Estimates, from a fitted model

Columns: ML-estimated ionisation energy [eV]; ML-estimated volume per atom [Å³]; ML-estimated shear modulus [GPa]; ML-estimated formation enthalpy [eV/atom]; ML-estimated forbidden gap [electronvolts]
BiAg$_3$S$_3$: 5.38, 22.1, 9.1, -0.21, 1.57
Zn3Te4Se3: 5.58, 26.7, 18.9, -0.38, 1.20
MoPS3 (No. 12): 5.80, 19.46, 27.7, -0.64, 1.71
Li2Tb3Ag9SnS12: 5.99, 20.8, 19.7, -0.94, 1.70
GaRuSe: 5.12, 17.74, 55, -0.52, 0.88
CuSiSe2: 5.85, 21.6, 24.4, -0.42, 2.26
Bi$_4$Te$_{23}$Sb$_6$Ge$_8$: 5.11, 30.3, 19.0, -0.20, 0.38
Ba0.97Sm0.03SnS3: 5.92, 25.0, 26.5, -1.37, 1.73
As$_8$S$_{7.29}$Mo$_{0.81}$: 5.85, 24.7, 9.6, -0.22, 1.73
Hg$_2$SrP$_2$: 4.78, 23.8, 28.2, -0.52, 0.79
GaCsF$_4$: 8.93, 16.83, 19.3, -3.07, 8.10
Sc$_4$GeS$_7$: 6.15, 20.7, 36.9, -1.80, 1.85
ZrCs$_2$N$_2$: 1.87, 24.9, 15.8, -0.86, 2.12
AlNaS$_2$: 6.34, 22.0, 15.2, -1.47, 4.34
W$_2$Cr$_6$O$_{15}$: 6.56, 10.18, 113, -2.29, 2.17